Estimates, from a fitted model

Columns: ML-estimated volume per atom [Å^3]; ML-estimated bulk modulus [GPa]
Ti0.235N0.015Zr0.25Hf0.25Sn0.25O2 is 11.4 180
CsAg2H2Na3F3O is 15.8 34
K4CdBr6 is 33 15
V2InSi is 15.6 130
Ba3Gd6Mo2O16 is 14.6 130
NiPPt is 12.7 200
ErPdSi is 18.0 120
Ba2Cd2As2O is 25 50
BiIn2Te4 is 34 24
SrNiSi3S8 is 21 37
Ca0.64Mg0.36TiGeO5 is 12.0 110
CdH6BBrO8 is 10.4 31
Tl2TeSe3 is 30 21
CsV3Mg2Cu2O12 is 13.4 67
LuB2Ir is 12.1 220
Na6Bi2C4SO16 is 13.0 46
MoFeO3 is 10.8 160
Na2ReNBr5O is 28 13
P-1 NaNdMo1.7W0.3O8 is 13.8 77
Rb2ZrGe3O10 is 15.7 72
P42nm Cs2Cd6S7 is 27 36
Ni3Se4O10Br2 is 15.1 42
CsAu5 is 22 78
SnVS2 is 19.2 70